crystal	space group	system	method	remark	result
BiSc4Ti3NbO16	P-1	-	ML-r2SCAN+rVV10	-	E_f -3.31 eV per atom
orthorhombic InPt2Sb	No. 31	-	ML-r2SCAN+rVV10	-	predicted bandgap energy 0.00 eV
cubic Bi3Ca3Cu4InSc	No. 215	-	ML-DFT-r2SCAN	-	predicted bandgap energy 0.00 eV
rhombohedral HgO2Sr	No. 166	sodium-for-strontium substitution (Na_Sr)	an ML model of the study of a defect (r2SCAN, against HSE06's band edges, with one trapped carrier's self-interaction removed)	further charges may be stable	defect formation energy E_f (E_F at midgap, most favorable chemical potentials) 1.01 eV
monoclinic NiO4Sr3	No. 12	-	ML-r2SCAN+rVV10	-	bulk elastic modulus 105 GPa
Ba4In7IrAu9	C2/m	(110) surface	ML-DFT-r2SCAN	-	surface energy per unit area 0.69 J m⁻²
tetragonal In2ORa4	No. 141	neutral radium vacancy (V_Ra), under radium-rich conditions	ML-DFT-r2SCAN	-	ΔE_f 1.08 eV
PtF4(100) (Fdd2) covered by InBi(001) (P4/nmm)	-	-	ML-r2SCAN+rVV10	this method failed a lab check	work of separation 1.87 J m⁻²
CaNiSi2	R-3m	-	ML-DFT-r2SCAN	without LO-TO splitting	highest-frequency Γ mode without LO–TO splitting 415 cm-1
monoclinic Co2GaO6Tl	No. 15	-	ML-DFT-r2SCAN	-	clamped-ion dielectric permittivity ε(∞) 5.96
monoclinic LaMg2PtRh2	No. 12	-	ML-DFT-r2SCAN	-	shear modulus of elasticity 38.6 GPa
monoclinic S4SnTl2Zr	No. 15	-	ML-DFT-r2SCAN	-	r2SCAN electronic dielectric constant 10.3